Surrogate-model predictions

With estimated HSE06 hybrid DFT, we obtain for the Li-Mo pair (Liᵢ–Mo_Hf) in monoclinic hafnium oxide a pair binding energy (Fermi level at the conduction band minimum, positive if bound) of 0.73 eV.
Calculations on Al on C's site next to interstitial Mn in 4H-SiC (space group P63mc) with ML-estimated HSE06 hybrid DFT yield a pair binding energy (Fermi level at the conduction band minimum, positive if bound) of 0.49 eV.
Calculations on the Cl-vacancy pair (Clᵢ–V_N) in wurtzite gallium nitride with surrogate HSE06 hybrid DFT (remark: shallow levels aren't counted) yield a donor level (0/+) above Ev of 2.09 eV.